Machine-learning estimates, not calculations

ML-estimated HSE gives a complex of interstitial Cu and interstitial Fe in silicon a pair binding energy (Fermi energy at mid-gap, > 0 is attractive) of 0.15 eV. ML-estimated HSE predicts that a complex of substitutional B on the Si site and substitutional Na on the Si site in β-silicon nitride has a pair binding energy (neutral pair from neutral constituents, > 0 is attractive) of 1.48 eV. surrogate HSE predicts that a complex of substitutional C on the O site and substitutional N on the O site in hexagonal lanthanum(III) oxide (space group P-3m1) has a pair binding energy (C_O[2−] + N_O[1−] ⇌ (C_O–N_O)[3−], > 0 is attractive) of -0.25 eV. ML-predicted HSE gives a complex of substitutional Be on the In site and substitutional Sr on the In site in c-indium sesquioxide a pair binding energy (Fermi energy at mid-gap, > 0 is attractive) of 0.72 eV. ML-HSE predicts that Ag on Cd's site next to Sb on Cd's site in zinc-blende CdTe (space group F-43m) has a pair binding energy (Ag_Cd[1−] + Sb_Cd[1+] ⇌ (Ag_Cd–Sb_Cd)[0], > 0 is attractive) of 0.34 eV. ML-HSE gives a complex of interstitial Co and interstitial K in 4H-silicon carbide (space group P6_3mc) a pair binding energy (Co_i[2+] + K_i[1+] ⇌ (Co_i–K_i)[3+], > 0 is attractive) of -0.69 eV. estimated HSE gives a complex of an O antisite on the Hf site and a native O interstitial in monoclinic hafnium dioxide a pair binding energy (Fermi energy at the conduction band edge, > 0 is attractive) of -0.33 eV. surrogate HSE predicts that Ga on P's site next to S on P's site in zinc-blende InP (space group F-43m) has a pair binding energy (Fermi energy at the conduction band edge, > 0 is attractive) of 0.55 eV. estimated HSE predicts that a complex of substitutional In on the Al site and a missing N atom in aluminum nitride has a pair binding energy (Fermi energy at the valence band edge, > 0 is attractive) of 0.39 eV. ML-estimated HSE predicts that Ge on Ga's site next to interstitial Li in zinc-blende GaAs (space group F-43m) has a pair binding energy (Ge_Ga[1+] + Li_i[1+] + 2 e⁻ ⇌ (Ge_Ga–Li_i)[0], > 0 is attractive) of -0.08 eV. estimated HSE predicts that a complex of substitutional Hf on the Ga site and substitutional Sn on the Ga site in gallium(III) nitride has a pair binding energy (Fermi energy at mid-gap, > 0 is attractive) of -0.45 eV. ML-predicted HSE gives a complex of substitutional Ta on the Ca site and substitutional Ti on the Ca site in fluorite calcium fluoride a pair binding energy (Ta_Ca[1+] + Ti_Ca[0] ⇌ (Ta_Ca–Ti_Ca)[1+], > 0 is attractive) of 0.58 eV.